| formula | space group | case | method | remark | result |
|---|---|---|---|---|---|
| Gd₂MoO₆ | P2₁2₁2₁, no. 19 | diffusion of interstitial Gd, ion charge: 3, path: the easiest | ML-r²SCAN on a learned potential's paths | - | migration barrier 0.57 eV |
| Mg3CdS4 | Pmn21 | - | ML-r2SCAN | - | static permittivity 6.9 |
| Ce₂MnSe₄ | Pc, no. 7 | Hᵢ, in the growth limit that most favours this defect | ML-r²SCAN with HSE06 band edges | further charges may be stable | formation energy with Fermi level in mid gap 1.35 eV |
| (212) Co₂ScSe₃ surface | P2₁/m, no. 11 | - | ML-r2SCAN | - | adsorption energy of H by r2SCAN 0.46 eV |
| C₃H₄N₄O₂ | P2₁/c, no. 14 | - | ML-r²SCAN+rVV10, averaged at 300 K | - | mean hole mass 8.1 mₑ |
| Rb₂NaO₆ | Pnnm, no. 58 | - | ML-r2SCAN | - | hole mass 8.1 m_e |
| ZnAl₂TiN₄ | Pc, no. 7 | - | ML-r2SCAN | - | electronic permittivity by r2SCAN 5.63 |
| amorphous tungsten titanium aluminum oxide (Ti/(W+Ti+Al) = 0.35, Al/(W+Ti+Al) = 0.3) | - | - | ML-r²SCAN+rVV10 | a learned potential made the glass | density 4.67 g/cm³ |
| Ga2Ge2O7 | C2/m | (10-1) surface | ML-r²SCAN+rVV10 | - | surface energy 1.11 J/m² |
| Zn3Ge4Te6P2Pt | Cmcm | - | ML-r2SCAN | - | bulk modulus 53 GPa |
| SiGe (96.875% Ge)/AlAs heterojunction, pseudomorphic on In₀.₄₂₅Ga₀.₅₇₅As(001) | - | - | ML-HSE06 with spin–orbit coupling | this method failed a lab check | hole barrier from the first layer into the second 1.16 eV |
| B20 MnGe | - | - | ML-PBEsol | - | predicted band gap 0.00 eV |
| Pm3̄m Ca₃BiN(100)/P3̄1m BaSb₂O₆(101̄1) interface | - | - | ML-r²SCAN+rVV10 with HSE06 band edges | - | valence offset (film less substrate) 4.66 eV |
| MgIrGe | Pnma, no. 62 | - | ML-r2SCAN | - | bulk modulus 142 GPa |
| (0001) Ca₅Sn₃ surface | P6₃/mcm, no. 193 | - | ML-LDA | - | surface energy 0.69 J/m² |
| Cu₂ZnSiS₂Se₂ | Fmm2, no. 42 | - | ML-r2SCAN | - | shear modulus 35.4 GPa |
| Sc₄As₂S₃ | P1̄, no. 2 | - | ML-r²SCAN+rVV10 | - | predicted band gap 0.07 eV |
| Ti₆Ge₂N₉ | R3̄m, no. 166 | V_N⁰, N-rich | ML-r2SCAN | - | defect formation energy 1.64 eV |
| C₁₆H₁₂F₃NO₃ | P1̄, no. 2 | - | ML-r²SCAN+rVV10 | - | hole mass 11.9 m_e |
| Ti₃AlC₂ contact on diamond(110) | - | - | ML-r²SCAN with HSE06 band edges | this method failed a lab check | electron barrier 4.52 eV |
| Al₃Sc(111) in contact with β-gallia-type Al₂O₃(100) | - | - | ML-r²SCAN+rVV10 with HSE06 band edges | - | electron barrier 2.57 eV |
| Ta₄₁Si₂₃ | P422, no. 89 | - | ML-r2SCAN | - | shear modulus 133 GPa |
| Ni₂Ga₃ contact on In₂AsP(001) | - | - | ML-r²SCAN with HSE06 band edges | this method failed a lab check | electron barrier 0.00 eV |
| CuGePS | R3m, no. 160 | Sb_Ge, in the growth limit that most favours this defect | ML-r²SCAN with HSE06 band edges | further charges may be stable | formation energy with Fermi level in mid gap 1.33 eV |